# Predictions of a model fitted to DFT (not simulated directly)

[ML-r2SCAN with HSE06 band edges] ordered Sn0.3125Si0.6875 (space group P1, #1), hydrogen at an interstitial site, under the most favorable growth conditions for the defect (remark: further charges may be stable): E_form at the VBM (q = +1) = 1.47 eV
[ML-r2SCAN+rVV10 with HSE06 band edges] ordered Hf0.75Zr0.25O2 (space group R-3m, #166), hydrogen at an interstitial site, under the most favorable growth conditions for the defect (remark: further charges may be stable): E_form at the VBM (q = +1) = -1.59 eV
[ML-r2SCAN with HSE06 band edges] Cu2HgGeSeS3 (space group Cm), Sb on Ge's site, in the growth that favours it most (remark: further charges may be stable): E_form at the VBM (q = +1) = 0.63 eV
[ML-r2SCAN+rVV10 with HSE06 band edges] InSiTe3 (space group C2/m), N on Te's site, in the growth that favours it most (remark: further charges may be stable): E_form at the VBM (q = +1) = 3.46 eV
[ML-r2SCAN with HSE06 band edges] LiHg2GaS4 (space group I-42m, #121), mercury-on-gallium antisite defect, under the most favorable growth conditions for the defect (remark: further charges may be stable): E_form at the VBM (q = +1) = 0.72 eV
[ML-r2SCAN with HSE06 band edges] La2OSeF2 (space group R-3m), P on O's site, in the growth that favours it most (remark: further charges may be stable): E_form at the VBM (q = +1) = 1.60 eV
[ML-r2SCAN with HSE06 band edges] Ag2ZnSiTe4 (space group Pc, #7), zinc-on-silver antisite defect, under the most favorable growth conditions for the defect (remark: further charges may be stable): E_form at the VBM (q = +1) = -0.03 eV
[ML-r2SCAN+rVV10 with HSE06 band edges] NiGa2Se4 (space group P1, #1), nickel monovacancy, under the most favorable growth conditions for the defect (remark: further charges may be stable): E_form at the VBM (q = +1) = 1.17 eV
[ML-r2SCAN with HSE06 band edges] Sc6WO12 (space group R-3, #148), nitrogen replacing oxygen, under the most favorable growth conditions for the defect (remark: further charges may be stable): E_form at the VBM (q = +1) = 1.26 eV
[ML-r2SCAN+rVV10 with HSE06 band edges] InSbS (space group C2/m), F on S's site, in the growth that favours it most (remark: further charges may be stable): E_form at the VBM (q = +1) = 0.54 eV
[ML-r2SCAN with HSE06 band edges] Ca3Al3Ga3Te8Se4 (space group P1), Ga on Al's site, in the growth that favours it most (remark: further charges may be stable): E_form at the VBM (q = +1) = 0.12 eV
[ML-r2SCAN with HSE06 band edges] AgCuCdSiSe4 (space group I-4, #82), magnesium replacing copper, under the most favorable growth conditions for the defect (remark: further charges may be stable): E_form at the VBM (q = +1) = -0.19 eV
[ML-r2SCAN with HSE06 band edges] SrNiB2O5 (space group P2_1/c, #14), boron monovacancy, under the most favorable growth conditions for the defect (remark: further charges may be stable): E_form at the VBM (q = +1) = 1.99 eV
[ML-r2SCAN with HSE06 band edges] ZnSiAsP (space group Cc), Ni on Zn's site, in the growth that favours it most (remark: further charges may be stable): E_form at the VBM (q = +1) = 0.95 eV
[ML-r2SCAN with HSE06 band edges] ZnGeO3 (space group R-3, #148), hydrogen at an interstitial site, under the most favorable growth conditions for the defect (remark: further charges may be stable): E_form at the VBM (q = +1) = -1.91 eV
[ML-r2SCAN with HSE06 band edges] SiZrO4 (space group P2_1, #4), oxygen self-interstitial, under the most favorable growth conditions for the defect (remark: further charges may be stable): E_form at the VBM (q = +1) = 1.91 eV